Machine-learning estimates, not calculations

[ML-predicted HSE06] sapphire (Al2O3), Ti on Al's site next to interstitial F: binding energy (positive if they attract) (Ti_Al(0) + F_i(-1) → Ti_Al–F_i(-1)) = 0.46 eV
[ML-HSE06] bulk 2H-MoS2, complex of one C atom in place of a host S atom and a single Ag atom replacing Mo at nearest-neighbour separation (remark: shallow levels aren't counted): -1/-2 level relative to the VBM = 1.03 eV
[surrogate HSE06] o-HfO2 (space group Pca21), Ta on Hf's site next to W on Hf's site: reaction energy gain for Ta_Hf(+1) + W_Hf(+2) → Ta_Hf–W_Hf(+3) = -0.03 eV
[ML-estimated HSE06] β-Si3N4 (space group P63/m), Na substituting for Si beside Ga substituting for Si (remark: shallow levels aren't counted): ε(-1/-2) referenced to the valence band edge = 1.6 eV
[ML-estimated HSE06] silicon, one Fe atom in an interstitial position next to interstitial Na: binding energy of the neutral pair = 0.15 eV
[ML-HSE06] ZrO2 (space group P42/nmc), In_Zr bound to a nearest-neighbour Zr vacancy [-5], tetragonal: migration energy = 2.83 eV
[estimated HSE06] A-La2O3, nearest-neighbour pair of Zr at a site normally held by La and the Re-on-La substitution (remark: shallow levels aren't counted): +4/+3 level relative to the VBM = 1.68 eV
[estimated HSE06] bixbyite In2O3, Na on the In site next to substitutional Ta on the In sublattice: association energy for Na_In(0) + Ta_In(+2) → Na_In–Ta_In(+2) = 0.56 eV
[surrogate r2SCAN] GeO2 (space group P42/mnm), C in interstitial configuration in the +4 charge state, rutile: long-range migration barrier = 1.28 eV
[ML-predicted r2SCAN] rhombohedral LaAlO3, mobile interstitial In in charge state +1: energy barrier for diffusion (excluding formation) = 1.12 eV
[ML-predicted HSE06] SiC (space group P63mc), Sr migration by the vacancy mechanism, 4H, on Si's site, paired with a vacancy of Si, charge -4: long-range migration barrier = 3.86 eV
[ML-estimated HSE06] zinc-blende GaAs (space group F-43m), Ba on the Ga sublattice next to substitutional Zr on the Ga site (remark: shallow levels aren't counted): (+2/+1) level measured from the valence band maximum = 0.01 eV